Estimated by a model fitted to DFT

[surrogate r²SCAN] polar orthorhombic hafnia, diffusion of the As_O-V_O complex, q=+1: migration barrier = 2.13 eV
[ML-estimated HSE] 4H-silicon carbide, pair made of Fe in an interstitial position and substitutional vanadium on the Si site (remark: shallow levels aren't counted): trap level Et − Ev (+/0) = 1.54 eV
[estimated HSE] rutile TiO2 (P42/mnm), C on O's site next to interstitial Be: pair binding energy for neutral defects (energy released on pairing) = 2.12 eV
[surrogate HSE] gallium nitride, pair made of K in an interstitial position and substitutional Fe on the Ga site (remark: shallow levels aren't counted): trap level Et − Ev (+/0) = 2.07 eV
[ML-HSE] C (Fd-3m), Si on C's site next to interstitial Fe: pair binding energy for (Si_C-Fe_i)⁺ from Si_C⁰ + Fe_i⁺ (energy released on pairing) = 0.13 eV
[estimated HSE] m-zirconium dioxide, pair made of substitutional Ti on the Zr site and substitutional Mo on the Zr site: pair binding energy for neutral defects (energy released on pairing) = 0.08 eV
[ML-HSE] zinc-blende GaAs (F-43m), Ca on Ga's site next to Cl on As's site: pair binding energy for (Ca_Ga-Cl_As)⁺ from Ca_Ga⁻ + Cl_As²⁺ (energy released on pairing) = 1.29 eV
[ML-predicted HSE] β-gallium(III) oxide (C2/m), pair made of substitutional Nb on the Ga site and substitutional Ge on the Ga site: pair binding energy for Fermi level at the host's own trapped hole's level (energy released on pairing) = -0.61 eV